formula, method, electron barrier [eV]
Fe (110) coating on HfO2 (110) (polar orthorhombic hafnia type), ML-r2SCAN+rVV10 with HSE06 band edges, 2.4